Source of all values: a machine-learned model estimating the named method's output, not calculations or measurements. Some random noise has been added.

With the ML-estimated r2SCAN functional, the separation energy per unit area (after relaxation, impurity kept on the side that minimizes the energy) for Pt(111) on Al2SiO5(101) (andalusite structure) with 10.6 atoms of F per square nanometre between them (remark: not checked against measurements) works out to 1.11 J/m2.
The ML-estimated r2SCAN+rVV10 relaxed work of separation (impurity left on the energetically preferred surface) for the W(110)/Y2SiO5(-111) (X2 oxyorthosilicate structure) interface after the addition of 5.3 atoms/nm² of O (remark: this method failed a lab check: a work of adhesion's change between two substrates) is 1.4 J/m2.
The short answer is that the ML-estimated r2SCAN work of separation (relaxed separated slabs minus the joined interface, per unit area, with the impurity on its preferred side) for Pd(001) bonded to NbN(001) (rock salt structure) with 1.1e15 atoms/cm² of O in between (remark: not checked against measurements) is 0.8 J/m².
Modelling Ag(001) in contact with TaN(10-10) (tungsten carbide structure) across an interface containing a sheet density of 1.3e15 Cl atoms per cm² (remark: this method has passed no lab check, and failed one on pairs that react) with ML-estimated r2SCAN+rVV10, one finds that the film-substrate work of separation (including relaxation, with the impurity remaining on the surface where it is more stable) is 2.01 J/m2.
Our ML-estimated r2SCAN+rVV10 estimate of the relaxed work of separation for Cr(110) on Ta2C(0001) (anti-CdI2 structure) with F impurities at 1.2e15 cm⁻² between them (remark: this method has passed no lab check, and failed one on pairs that react) is about 1.1 J/m².
For reference, the ML-estimated r2SCAN+rVV10 relaxed interfacial work of separation for Ir(111) on Ta2C(0001) (anti-CdI2 structure) with 12.0 atoms of B per square nanometre between them (remark: this method has passed no lab check, and failed one on pairs that react) is 5.2 J/m2.
With exchange and correlation described by ML-estimated r2SCAN, the interfacial work of separation (both surfaces relaxed, impurity retained by the one that binds it more strongly) for the Nb(110)/Nb2O5(111) (B-type pentoxide structure) junction incorporating C at 0.62 monolayer coverage (remark: not checked against measurements) is 1.8 J/m2.
According to ML-estimated r2SCAN+rVV10, the interfacial work of separation (both surfaces relaxed, impurity retained by the one that binds it more strongly) for Sn(100)/CeO2(111) (fluorite structure) with C at a coverage of 1.08 ML between film and substrate (remark: this method failed a lab check: a work of adhesion's change between two substrates) equals 0.6 J/m².
[ML-estimated r2SCAN+rVV10] The relaxed separation work for Tl(0001) on aluminium diboride-type MgB2(10-11) with an amount of P equivalent to 0.38 ML between them (remark: this method has passed no lab check, and failed one on pairs that react) is 0.8 J/m2.
ML-estimated r2SCAN | CuZn(110) on Ni2Si(210) (Co2Si structure) with N at 0.55 monolayer coverage trapped beneath the film (remark: not checked against measurements) | relaxed work of separation (cost per unit area of detaching the film, with the impurity on the more favourable face) | 1.8 J/m2
The ML-estimated r2SCAN data give the relaxed work of adhesion for the Ta(110)-on-LiYF4(101) (scheelite structure) interface carrying 2.2 atoms of O per square nanometre (remark: not checked against measurements) as 0.5 J/m².
Density functional theory with ML-estimated r2SCAN+rVV10 puts the relaxed separation work (lower of the values for leaving the impurity on the film or on the substrate) for Pd(111) on ZnO(11-20) (wurtzite structure) with 0.92 ML of O trapped beneath the film (remark: this method failed a lab check: a work of adhesion's change between two substrates) at 0.7 J/m2.
The ML-estimated r2SCAN+rVV10 prediction for the relaxed film-substrate work of separation of delafossite-type PdCoO2(01-12) covered first with H at 9.7 atoms per nm² and then with Sn(100) (remark: this method has passed no lab check, and failed one on pairs that react) is 1.2 J/m2.
For Nb2O5(111) (B-type pentoxide structure) coated with Pt(111), with 9.9 O atoms per square nanometre at the boundary (remark: this method failed a lab check: a work of adhesion's change between two substrates), the relaxed separation work expected from ML-estimated r2SCAN+rVV10 is about 0.5 J/m2.
Applied to rutile-type MgF2(110) covered first with 12.6 C atoms per square nanometre and then with NiAl(110) (remark: this method failed a lab check: a work of adhesion's change between two substrates), ML-estimated r2SCAN+rVV10 gives the relaxed work of separation (impurity left on the energetically preferred surface) as 1.1 J/m2.
Next is the Sn(100)/B-ended ScB2(11-21) (aluminium diboride structure) stack with Cr at an areal density of 9.5 nm^-2 between the layers (remark: not checked against measurements), where ML-estimated r2SCAN puts the relaxed film-substrate work of separation at 2.66 J/m2.
The ML-estimated r2SCAN data give the interfacial work of separation (both surfaces relaxed, impurity retained by the one that binds it more strongly) for TiN(001) on Zr-ended aluminium diboride-type ZrB2(0001) with Mg at 0.59 monolayer coverage between them (remark: not checked against measurements) as 1.0 J/m2.
